Machine-learning estimates, not calculations

Crystal; Functional; Remark; Work of separation W_sep [J/m²]
film of Pm-3m Ni3Si (111) on Im-3m Li (111); estimated r2SCAN+rVV10; -; 2.2
film of I4/mmm NbGa3 (001) on P-6m2 NbN (10-10); estimated r2SCAN+rVV10; -; 2
film of Fd-3m YIr2 (110) on Fm-3m SrSe (100); estimated r2SCAN+rVV10; this method failed a lab check: work of separation; 1.5
film of P6/mmm TiB2 (0001) on P42/n Zr3Si (110); estimated r2SCAN+rVV10; -; 7.2
Al-terminated Ti2AlN (0001)/K (110) interface; estimated r2SCAN+rVV10; this method has passed no lab check, and failed one on pairs that react; 0.8
film of Pm-3m LaSn3 (110) on Fm-3m Pd (111); estimated r2SCAN+rVV10; -; 3
Fm-3m Au(100) on I-4 ZnAl2Te4(100); estimated r2SCAN+rVV10; this method failed a lab check: work of separation; 1
ε-TaN-type TaN (11−20)/Fe (110) interface; estimated r2SCAN+rVV10; this method has passed no lab check, and failed one on pairs that react; 3.2
film of Fm-3m HfN (100) on Cmcm Hf3AlN (010); estimated r2SCAN+rVV10; -; 2.8
P42/n Nb3Si(100) on P-31m Ta2N(10-10); estimated r2SCAN+rVV10; -; 5.1
film of Fd-3m HfMo2 (110) on Fm-3m CsF (110); estimated r2SCAN+rVV10; this method failed a lab check: work of separation; 0.9
film of I4/mmm TaNi2 (001) on Pnma NdScO3 (100); estimated r2SCAN+rVV10; this method failed a lab check: work of separation; 2
film of Cc Cu2GeS3 (010) on Fd-3m Bi2Sn2O7 (110); estimated r2SCAN+rVV10; -; 0.8
KCl (110)/Cu (001) interface; estimated r2SCAN+rVV10; this method failed a lab check: a work of adhesion's change between two substrates; 0.5
film of I4/mmm Ba2ZrO4 (001) on Pnma BaCu2Se2 (100); estimated r2SCAN+rVV10; -; 1.2
film of Pnma Ir2Si (001) on Fm-3m RbCl (110); estimated r2SCAN+rVV10; this method failed a lab check: work of separation; 0.6
film of Pm-3n Cr3Si (100) on P-3m1 Ni2In3 (0001); estimated r2SCAN+rVV10; -; 2.8
film of I-43d Cu15Si4 (100) on R32 Ni3Se2 (10-11); estimated r2SCAN+rVV10; -; 1.7
Mo2N (100)/Al (111) interface; estimated r2SCAN+rVV10; this method has passed no lab check, and failed one on pairs that react; 2.8
P63/mmc NiAs(10-10) on P-3m1 HfS2(0001); estimated r2SCAN+rVV10; this method failed a lab check: work of separation; 0.3
Pm-3m Ti3AlC(100) on R3m InSe(0001); estimated r2SCAN+rVV10; this method failed a lab check: work of separation; 1.7
film of Fm-3m K2S (111) on P-3m1 CaMg2As2 (10-11); estimated r2SCAN+rVV10; -; 0.4
film of P63/mmc Pt2B (0001) on R-3m Ba3P2O8 (0001); estimated r2SCAN+rVV10; this method failed a lab check: work of separation; 0.6
P4/mmm TaRu(101) on P6/mmm ZrB2(11-20); estimated r2SCAN+rVV10; -; 4.6
film of Fm-3m YH2 (110) on Fm-3m HfB12 (110); estimated r2SCAN+rVV10; -; 3.7
film of Fm-3m VN (100) on P63/mmc K3Sb (10-10); estimated r2SCAN+rVV10; this method failed a lab check: work of separation; 0.3
film of P63/mmc Zn (0001) on Fm-3m ZrN (100); estimated r2SCAN+rVV10; -; 1.7
film of Fm-3m Pt (110) on Fm-3m Co2FeAl (100); estimated r2SCAN+rVV10; -; 4.7
I4/mcm Mo5Ge3(110) on Pnma Sn2S3(001); estimated r2SCAN+rVV10; this method failed a lab check: work of separation; 1.9
film of I4/mmm Pt2Si (100) on Cmce FeSi2 (110); estimated r2SCAN+rVV10; this method failed a lab check: work of separation; 3.1
film of Fm-3m Ag (111) on R-3m GaGeTe (0001); estimated r2SCAN+rVV10; this method failed a lab check: work of separation; 0.6
film of Fm-3m TaN (100) on P4132 Mo3Al2C (100); estimated r2SCAN+rVV10; -; 4